Approximate values: calculated results with some random noise added.

The approximate r²SCAN data give the grain-boundary segregation free energy ΔG_seg for Co with Re in solid solution (450 K) as -0.2 eV.
Based on approximate r2SCAN+rVV10 with HSE06 band edges, the conduction band lineup (WSTe measured from MoTeSe) for WSTe/MoTeSe bilayer is estimated at about 0.98 eV.
What does approximate r2SCAN+rVV10 give for the W_sep of P-6m2 TaN(10-10) on F-43m CdS(100) (remark: this method failed a lab check: work of separation)? about 0.5 J/m2.
Question: For Al-vacancy-assisted migration of Al-site Nb in fcc Al, what is the activation energy for diffusion in approximate r²SCAN? Answer: 2.09 eV.
Evaluating the binding energy Eb for B_Al⁰ + Hf_Al⁰ → (B_Al-Hf_Al)⁰ (> 0 is attractive) for B on Al's site next to Hf on Al's site in wurtzite AlN (P63mc) with approximate r²SCAN gives 0.0 eV.
Result for Hg0.125Cd0.875S0.125Te0.875/Zn0.0625Cd0.9375Se0.125Te0.875 on CdTe(110), approximate HSE06 + spin-orbit coupling level, conduction band lineup (Zn₀.₀₆₂₅Cd₀.₉₃₇₅Se₀.₁₂₅Te₀.₈₇₅ measured from Hg₀.₁₂₅Cd₀.₈₇₅S₀.₁₂₅Te₀.₈₇₅): 0.15 eV.
In the approximate r²SCAN description of Pd migration by the interstitial mechanism in HfO2 (Pca21, polar orthorhombic, charge +2), the migration barrier along [0 0 1] is 1.8 eV.
The approximate r2SCAN (VASP, relaxed) number for the ΦBn shift of P for Si in plane 2 (site 4, with 3 Ti and 3 Si as neighbours) at a contact of amorphous Ti0.50Si0.50 on Si, sample 17 is -0.1 eV.
In the approximate HSE06 description of the C–Cl complex (CO–ClO) in monoclinic ZrO₂ (P2₁/c, no. 14) (remark: a level of C_O–Cl_O may be missing), the metastable (6+/5+) level's depth below the conduction band minimum is about 3.09 eV.
System: Mo hopping between interstitial positions in corundum Al₂O₃ (triply positive, unpaired electrons: 3) (remark: 1 of the search's elastic bands or relaxations gave no result, which could hide a lower path); functional: approximate r²SCAN; migration barrier along [0 0 1]: 3.8 eV.
The approximate HSE06 number for the interfacial segregation energy (Si bulk reference) of interstitial Li at the Ge/Si(111) interface (areal density 1.95 × 10¹⁴ cm⁻²) is 0.04 eV.
According to approximate r2SCAN (VASP, relaxed), the energy change on segregation from the bulk for a-Ti₀.₅₀Si₀.₅₀/Si (contact sample 17, dopant: S_Si, plane 2, site 1, NN: 4 Si) equals -1.8 eV.
Method: approximate HSE06 (VASP, unrelaxed, k points: 2); property: ΦBn shift; structure: sample 2 of the As-doped amorphous Ti₀.₅₀(Si,Ge)0.50 contact on Si₀.₅Ge₀.₅ (dopant replacing Si at film site 3, next to 7 Ti and 2 Si); value: about 0.0 eV.
The interface segregation energy with respect to a bulk-like site in Si₀.₂₅Ge₀.₇₅ for boron replacing germanium or silicon at the interface between the Ge layer and the Si₀.₂₅Ge₀.₇₅(001) substrate (areal density 1.59 × 10¹⁴ cm⁻²) (remark: the alloy is an ordered stand-in), according to approximate HSE06, is about -0.10 eV.
Modelling WSTe/HfSe₂ bilayer (remark: unreliable, as it has next to no gap) with approximate r2SCAN+rVV10 with HSE06 band edges, one finds that the conduction band lineup (WSTe measured from HfSe₂) is about 1.31 eV.
The value we adopt for the approximate r²SCAN metastable (-/2-) level relative to the valence band maximum of the H–H complex (Hᵢ–Hᵢ) in periclase (MgO) is about 3.80 eV.
With exchange and correlation described by approximate HSE06, the binding energy Eb for P_C⁺ + Fᵢ⁺ → (P_C-Fᵢ)²⁺ (> 0 is attractive) for the P–F complex (P_C–Fᵢ) in 4H-SiC (P6₃mc, no. 186) (remark: P_C–F_i(+2) is lower with its parts further apart) is -0.51 eV.
For W-vacancy-assisted migration of W-site Ni in bcc W, we find the approximate r²SCAN highest transition-state energy among solute hops to be about 1.19 eV.
